Surrogate-model predictions

Crystal & Functional & Remark & Result \\
\hline
Al(001) on TiAl-ended Ti3AlN(111) (antiperovskite structure) & ML-estimated r²SCAN+rVV10 & this method has passed no lab check, and failed one on pairs that react & interface separation energy 3.2 J/m2 \\
cubic CoAl$_2$O$_4$(110) with a cubic Ba$_3$SnO(110) overlayer & ML-estimated r²SCAN+rVV10 & this method failed a lab check: work of separation & work of separation per unit area 1.6 J/m2 \\
Pnma YF3(010) on Fm-3m Li3Sb(100) & ML-estimated r²SCAN+rVV10 & - & work of separation per unit area 0.6 J/m2 \\
cubic C(111) with a cubic PtAl(111) overlayer & ML-estimated r²SCAN+rVV10 & this method failed a lab check: work of separation & work of separation per unit area 3.9 J/m2 \\